Surrogate-model predictions

* P63/mmc Ti3Al(10-10) on P63/mmc TaS2(0001): ML-estimated r²SCAN+rVV10 interfacial work of separation 3.09 J/m^2
* RbCaF3(110)/AgInS2(101) stack: ML-estimated r²SCAN+rVV10 interfacial work of separation 0.89 J/m^2